Estimates for ideal, clean interfaces

K2Te (111) covered by monoclinic MoO2 (100) / ML-predicted r2SCAN+rVV10 (remark: this method failed a lab check: work of separation) / work of separation: 0.61 J/m²
Ba2ZnAs2 (010) covered by LiTl (110) / ML-predicted r2SCAN+rVV10 (remark: this method failed a lab check: work of separation) / work of separation: 0.65 J/m²
Fm-3m Pb(111) on I4/mmm ZrH2(101) / ML-predicted r2SCAN+rVV10 / work of separation: 1.44 J/m²
Pb (100) covered by Mo3B2 (100) / ML-predicted r2SCAN+rVV10 / work of separation: 2.24 J/m²
CaHCl (001) covered by VN (100) / ML-predicted r2SCAN+rVV10 (remark: this method failed a lab check: work of separation) / work of separation: 0.32 J/m²
Im-3m W(111) on R32 Ni3S2(21-31) / ML-predicted r2SCAN+rVV10 / work of separation: 3.54 J/m²
P4/mbm V3B2(201) on F-43m GaP(100) / ML-predicted r2SCAN+rVV10 (remark: this method failed a lab check: work of separation) / work of separation: 3.02 J/m²
SrY2O4 (100) covered by CoGa (111) / ML-predicted r2SCAN+rVV10 (remark: this method failed a lab check: work of separation) / work of separation: 1.15 J/m²